Crystal	Functional	Remark	W_sep [J/m²]
stack of two InNbS4 monolayers	ML-r2SCAN+rVV10	this method failed a lab check	0.291
bilayer Cu3Te2O6Br2	ML-r2SCAN+rVV10	this method failed a lab check	0.272
stack of two FeSeS3 monolayers	ML-r2SCAN+rVV10	this method failed a lab check	0.311
stack of two HfTe2 monolayers	ML-r2SCAN+rVV10	this method failed a lab check	0.310
stack of two WCu2S4 monolayers	ML-r2SCAN+rVV10	this method failed a lab check	0.277
bilayer PtPS	ML-r2SCAN+rVV10	this method failed a lab check	0.434
stack of two CaHI monolayers	ML-r2SCAN+rVV10	this method failed a lab check	0.229
bilayer NaPH2S2	ML-r2SCAN+rVV10	this method failed a lab check	0.191
stack of two Ni2Al2Se5 monolayers	ML-r2SCAN+rVV10	this method failed a lab check	0.288
bilayer MnSb2Te4	ML-r2SCAN+rVV10	this method failed a lab check	0.314
stack of two Nb2GeTe4 monolayers	ML-r2SCAN+rVV10	this method failed a lab check	0.328
bilayer VNi2Te2	ML-r2SCAN+rVV10	this method failed a lab check	0.381
stack of two Al2Te3 monolayers	ML-r2SCAN+rVV10	this method failed a lab check	0.221
stack of two CrAgP2Se6 monolayers	ML-r2SCAN+rVV10	this method failed a lab check	0.262
stack of two NbFeSe4 monolayers	ML-r2SCAN+rVV10	this method failed a lab check	0.356
stack of two AcAgAs2Se6 monolayers	ML-r2SCAN+rVV10	this method failed a lab check	0.296